We used a machine-learned model to estimate what the named method would give for every value below; these are not calculations or measurements. Some random noise has been added.

Method: ML-predicted r2SCAN; property: bulk-to-interface segregation energy; structure: the Mg_Si substitutional defect at the interface of Sc5Si3 on Si(111) (remark: an idealized interface); value: -2.0 eV.
Estimated energy of segregation (dopant at the optimal interface site minus dopant in the semiconductor) for Cl at an interstitial site at the buried interface of Be5Au (relaxed from COD 1510596)-covered Si(001) (remark: an idealized interface) (ML-predicted r2SCAN): about -4.10 eV.
Within the ML-predicted r2SCAN approximation, the work of adhesion (energy per area to part the interface into relaxed surfaces, leaving the impurity where the energy is lower) for the Al3Sc(111)/delafossite-type PtCoO2(01-12) boundary decorated with O at an areal density of 10.8 nm^-2 (remark: not checked against measurements) takes the value about 1.65 J/m².
The value we adopt for the ML-predicted r2SCAN relaxed separation work of Au(111)/bixbyite-type Sc2O3(110) with 8.8e14 O atoms per square centimetre between film and substrate (remark: not checked against measurements) is 1.1 J/m2.
